# Surrogate-model predictions for known or invented materials

compound; space group; case; functional; remark; result
amorphous Ni52B21Ga14Hf13 oxide; -; -; ML-r2SCAN; a learned potential made the glass; static dielectric constant 11.1
stannic oxide (SnO2); Pbcn; point defect N_O; ML-DD-RSH-CAM; further charges may be stable; acceptor level (0/1-) above E_v 3.95 eV
a-HfO2–B2O3–Lu2O3 (81.7 mol% HfO2, 12.4 mol% B2O3, 5.9 mol% Lu2O3); -; -; ML-r2SCAN; a learned potential made the glass; static dielectric constant 15.6
K(110)/LiF(110) (rock salt structure); -; -; ML-r2SCAN+rVV10 with HSE06 band edges; -; Schottky barrier height for electrons 4.01 eV
C16H13NO; P-1; -; ML-r2SCAN+rVV10; -; CBM effective mass 5.8 m_e
HoOF; R-3m; F vacancy; ML-HSE06; "further charges may be stable; 4f levels left out"; donor level (1+/0) above E_v 5.31 eV
R-3m Bi(0001) on P-3m1 CuMg2As2(0001); -; -; ML-r2SCAN+rVV10 with HSE06 band edges; this method failed a lab check; Schottky barrier height for electrons 0.53 eV
indium (In); P63/mmc; dilute Ga dopant; ML-r2SCAN; -; solution energy relative to the elemental solute 0.41 eV
low-temperature clinopyroxene LiCrSi2O6; -; -; ML-r2SCAN+U; -; CBM effective mass 10.0 m_e
BiB3Sb4Te12; Pnma; -; ML-r2SCAN+rVV10; -; CBM effective mass 0.42 m_e
RbBaVSe4; P21/m; -; ML-r2SCAN and r2SCAN+rVV10; -; static k value 10.3
amorphous Si41Ta35Hf24 oxide; -; -; ML-r2SCAN+rVV10; a learned potential made the glass; elastic modulus (E) 80 GPa